# Predictions of a model fitted to DFT (not first-principles results)

1. Ga4Os2Sc3 (space group C2/m): ML-r²SCAN predicted band gap 0.00 eV
2. Ca3Ga4Al2 (space group C2/m), (100) surface: ML-r²SCAN work function 2.95 eV
3. Ba7RaLa8Sc8O32 (space group P-1), (01-1) surface: ML-r²SCAN surface energy 1.06 J/m²
4. SnTa2Na (space group P6_3/mmc), (0001) slab: ML-r²SCAN surface energy 0.31 J/m²
5. La2TiSF8 (space group P42/mnm): ML-HSE predicted band gap 3.16 eV
6. PdSn3 on diamond(111): ML-r2SCAN with HSE06 band edges (remark: this method failed a lab check) electron barrier 4.15 eV
7. Ni2BaP2 (space group I4/mmm), neutral nickel vacancy (V_{Ni}), at the Ni-rich extreme: ML-r²SCAN defect formation energy 1.18 eV
8. a-Al-Sc-Ti-Si-O (cation ratio Al:Sc:Ti:Si = 38:35:18:9): ML-r²SCAN (remark: a learned potential made the glass) formation energy -3.27 eV/atom
9. Cu2CdGeSe4 (space group I-42m), Mg on Cu's site, in the growth that favours it most: ML-r2SCAN with HSE06 band edges (remark: further charges may be stable) formation energy with Fermi level in mid gap 0.37 eV
10. Cd12MnAs23 (space group P1): ML-r²SCAN electronic permittivity by r2SCAN 13.5
11. Pb0.5Sr0.5ZrO3/Ca0.5Ba0.5HfO3 on SrHf0.5Sn0.5O3(001): an ML model of a dielectric-dependent hybrid + spin-orbit coupling (remark: this method failed a lab check) electron barrier from the first layer into the second 0.47 eV
12. Im-3m Nb(111) on Fm-3m NiO(100): ML-r2SCAN+rVV10 with HSE06 band edges (remark: this method failed a lab check) electron barrier 2.29 eV